# Approximate values from a learned model for known or invented materials (not calculations)

When orthorhombic Ca2GaIr3Ru2O16 in No. 65 is calculated with ML-HSE06, the predicted band gap is 0.19 eV.
We ran ML-HSE06 on triclinic Tb2PuTaV2Se9 in No. 2 (remark: 4f levels left out) and found that its predicted band gap is 0.81 eV.
When tetragonal CeGa3Ni3Te3Au4 in No. 107 is calculated with ML-HSE06, the predicted band gap is 0.00 eV.
We ran ML-HSE06 on BaGeS2 in Cmcm and found that its predicted band gap is 0.86 eV.